AlAs0.0625Sb0.9375/In0.0625Ga0.9375As0.0625Sb0.9375 on GaSb(001) was studied in ML-HSE06 with spin–orbit coupling (remark: this method failed a lab check), where its barrier height for holes going from AlAs0.0625Sb0.9375 to In0.0625Ga0.9375As0.0625Sb0.9375 equals -0.48 eV.